Surrogate-model predictions

crystal  functional  remark  work of separation [J/m²]
Al(111) deposited on CsPbF3(110)  estimated r2SCAN+rVV10  this method failed a lab check: work of separation  0.73
MgAu(110) deposited on GeSe(100)  estimated r2SCAN+rVV10  this method failed a lab check: work of separation  0.9
Fd-3m LuRh2(111) on Pm-3m ThRh3(111)  estimated r2SCAN+rVV10  -  3.71
Ccce AuSn4(001) on Pm-3m NbO(110)  estimated r2SCAN+rVV10  -  1.65